Co$_{3}$Ge$_{7}$ (Im-3m); ML-r2SCAN meta-GGA; resistivity ρ at 300 K: 41.1 μΩ·cm
Ca$_{3}$AgAl$_{3}$Ge$_{2}$ (P-62m); ML-r2SCAN meta-GGA; resistivity ρ at 300 K: 41.2 μΩ·cm
SrFe2C2 (I4/mmm); ML-r2SCAN meta-GGA; resistivity ρ at 300 K: 38.4 μΩ·cm
Sr$_{3}$GaFe$_{31}$Co$_{5}$ (Cmcm); ML-r2SCAN meta-GGA; resistivity ρ at 300 K: 30.4 μΩ·cm